Q: What does ML-r2SCAN meta-GGA give for Ca₂O₄Ti (Fd3̄m, No. 227)?
A: The average lattice thermal conductivity κL at room temperature without isotope scattering (Boltzmann transport equation, r2SCAN) is 13 W/(m K).

Task: estimate the ML-r2SCAN+rVV10 result for melt-quenched amorphous Zn₂₄.₁W₁₃O₆₃ (remark: a learned potential made the glass).
Answer: formation energy relative to the pure elements -1.9 eV per atom

Q: What does ML-r2SCAN+rVV10 give for C₁₁H₁₄N₂O₄S (P2₁, No. 4)?
A: The conduction-band effective mass is 7 mₑ.

Q: What does ML-r2SCAN with HSE06 band edges give for substitutional Sb on the Sn site (Sb_Sn) in BeMgP₄Sn₂ (I4̄, No. 82) (remark: further charges may be stable)?
A: The (+1/0) thermodynamic transition level above the valence band edge is 1.5 eV.

Task: estimate the ML-HSE06 hybrid DFT result for Br₇ClIn₂NaPbTl (P4̄b2, No. 117).
Answer: estimated band-gap energy 3.1 eV

Q: What does ML-r2SCAN, quasi-harmonic to first order give for Pt₉SbTaZr (P4/mbm, No. 127)?
A: The αV/3 at room temperature (r2SCAN) is 9 10⁻⁶/K.

Q: What does ML-r2SCAN meta-GGA give for Co₃Ga₄NbRu₂V₃(011̄1) (P3̄m1, No. 164)?
A: The E_vac − EF is 4.2 eV.

Q: What does ML-r2SCAN+rVV10 with HSE06 band edges give for substitutional In on the Cd site (In_Cd) in Cd₃SeTe₂ (Cc, No. 9) (under the most favorable growth conditions for the defect) (remark: further charges may be stable)?
A: The ΔHf (EF = E_VBM + Eg/2) is -0.2 eV.

Q: What does ML-r2SCAN+rVV10 give for melt-quenched amorphous yttrium-zinc-antimony-selenium (27 at.% Y, 11 at.% Zn, 30 at.% Sb and 32 at.% Se) (remark: a learned potential made the glass)?
A: The formation energy relative to the pure elements is -0.9 eV per atom.

Task: estimate the ML-HSE06 hybrid DFT result for Ga₂Ge₅P₁₀SrZn₃ (P4̄, No. 81).
Answer: estimated band-gap energy 0.9 eV

Q: What does ML-r2SCAN with HSE06 band edges give for substitutional N on the S site (N_S) in Cu₃S₂Se₂Ta (Cmm2, No. 35) (under the most favorable growth conditions for the defect) (remark: further charges may be stable)?
A: The ΔHf (EF = E_VBM + Eg/2) is 2.3 eV.

Q: What does ML-r2SCAN meta-GGA give for B₃Os₄Y₄ (P1̄, No. 2)?
A: The estimated band-gap energy is 0.0 eV.

Task: estimate the ML-HSE06+SOC result for the GaAs/In₀.₇₅Ga₀.₂₅As₀.₁₂₅P₀.₈₇₅ heterojunction, (001) orientation, at the in-plane lattice constant of InP (remark: this method failed a lab check).
Answer: VBO (GaAs − In₀.₇₅Ga₀.₂₅As₀.₁₂₅P₀.₈₇₅) 0.5 eV

Task: estimate the ML-r2SCAN meta-GGA result for La₃Pd₂(011̄2) (R3̄, No. 148).
Answer: specific surface energy 0.9 J m⁻²

Q: What does ML-HSE06 hybrid DFT give for AgAl3As2S2 (C2)?
A: The enthalpy of formation is -0.7 eV per atom.

Task: estimate the ML-r2SCAN meta-GGA result for Ag₇Ca₃Cl₂₀Cu₃Zn₂ (P2₁/c, No. 14).
Answer: enthalpy of formation -1.3 eV per atom